crystal & space group & system & theory & remark & result \\
\hline
Sr$_{3}$La$_{3}$Ge$_{4}$ & Amm2 & neutral Ge vacancy ($\mathrm{V_{Ge}}$), under germanium-rich conditions & ML-r²SCAN & - & formation energy E$_{f}$ 2.28 eV \\
oxygen in tungsten at 400 K & - & - & ML-r²SCAN & - & ΔG$_{seg}$ (bulk → GB) -3.13 eV \\
Ni$_{2}$TiSn(213) & I4/mmm & - & ML-PBEsol & - & vacuum work function 4.24 eV \\
glassy Hf$_{0.62}$Y$_{0.17}$K$_{0.11}$La$_{0.1}$O$_{1.7}$ & - & - & ML-r²SCAN+rVV10 & a learned potential made the glass & formation energy -3.69 eV atom⁻¹ \\
Zn(0001)/rock salt-structured LiF(001) & - & - & ML-r²SCAN+rVV10 with HSE06 band edges & - & barrier height Φ$_{Bn}$ 5.94 eV \\
Ba2SrGa9 & R-3m & - & ML-r²SCAN & - & ΔH$_{f}$ -0.39 eV atom⁻¹ \\
MnCoAl$_{2}$ & I4/mmm & - & ML-r²SCAN & - & ħω_p 3.29 eV \\
Al$_{0.9375}$Ga$_{0.0625}$As$_{0.3125}$Sb$_{0.6875}$/InP heterojunction, coherently strained to (001)-oriented Hg$_{0.6875}$Zn$_{0.3125}$Se & - & - & ML-HSE06 with spin–orbit coupling & this method failed a lab check & CBM of InP relative to Al$_{0.9375}$Ga$_{0.0625}$As$_{0.3125}$Sb$_{0.6875}$ -0.75 eV \\